Learned estimates of DFT results:

ML-r2SCAN+U run on SnSb32O47 [P1] finished: effective hole mass = 8.7 m_0
ML-r2SCAN+rVV10 run on rubidium cerium bromide (RbCeBr5) [C2/c] finished: effective hole mass = 4.2 m_0
ML-r²SCAN run on PrNbO4 [Pnc2] finished: effective hole mass = 3.19 m_0
ML-r2SCAN+rVV10 run on Se15H17F2PO2 [P21] finished: effective hole mass = 5.7 m_0
ML-r2SCAN+rVV10 run on Ca2SeS [I-42d] finished: effective hole mass = 2.27 m_0
ML-r²SCAN run on CaPtH6 [P63mc] finished: effective hole mass = 0.91 m_0
ML-r²SCAN run on scandium tantalum nitride (ScTa3N6) [P1] finished: effective hole mass = 1.41 m_0
ML-r²SCAN run on Ca2PaTa2NbO12 [Cmc21] finished: effective hole mass = 3.3 m_0
ML-r²SCAN run on potassium lithium sulfide (KLiS) [P63/mmc] finished: effective hole mass = 1.39 m_0
ML-r²SCAN run on C6H4CoN4O2 [P212121] finished: effective hole mass = 17.0 m_0
ML-r²SCAN run on cesium thallium iridium fluoride (CsTlIrF6) [P312] finished: effective hole mass = 18.8 m_0
ML-r2SCAN+rVV10 run on C20H28CoS6 [P-1] finished: effective hole mass = 8.1 m_0
ML-r2SCAN+U+rVV10 run on Mn4Cr3Ga6I2Br30 [Pca21] finished: effective hole mass = 18.9 m_0
ML-r2SCAN+rVV10 run on BeHPO4·H2O [P1] finished: effective hole mass = 8.5 m_0
ML-r²SCAN run on thallium barium tantalum oxide (TlBa2TaO6) [I4/m] finished: effective hole mass = 1.33 m_0
ML-r2SCAN+rVV10 run on copper plutonium iodide (CuPuI6) [C2/m] finished: effective hole mass = 1.46 m_0